Machine-learning estimates, not calculations

Within ML-hybrid DFT (HSE06), a defect pair of S at a substitutional site and a Mn interstitial defect in diamond cubic silicon is found to have an E_bind ((S_Si–Mn_i)^{+} formed from S_Si^{0} + Mn_i^{+}, > 0 is attractive) of 1.56 eV. A defect pair of Ca at the Hf position and a Mn interstitial defect in monoclinic hafnium dioxide (P21/c, No. 14) was studied in ML-hybrid DFT (HSE06), where its E_bind ((Ca_Hf–Mn_i)^{2-} formed from Ca_Hf^{2-} + Mn_i^{0}, > 0 is attractive) equals 0.36 eV. A defect pair of Br at the O position and P at the Zn position in InGaZnO4 (IGZO) (P2/m, No. 10) (ordered alloy structure) was studied in estimated hybrid DFT (HSE06) (remark: shallow levels aren't counted), where its (4+/2+) level's depth below the conduction band minimum equals 1.15 eV. A defect pair of As at the O position and a Cu interstitial defect in α-beryllia was studied in estimated hybrid DFT (HSE06) (remark: shallow levels aren't counted), where its (4+/3+) level relative to the valence band maximum equals 0.53 eV.